crystal & method & remark & result \\
\hline
α-In$_{2}$Se$_{3}$ monolayer (tetrahedral indium down) supported on antimony(01$\bar{1}$2) & ML-r2SCAN+rVV10 & - & unrelaxed work of separation W$_{sep}$ 0.28 J m-2 \\
nickel monoaluminide (110) on top of rutile-type germanium dioxide (100) & ML-r2SCAN+rVV10 & this method failed a lab check & ideal work of separation (W$_{sep}$) 1.27 J m-2 \\